{"formula": "La3CuSnSe7", "sg": "P63", "xc": "ML-HSE06", "predicted energy band gap [eV]": 2.22}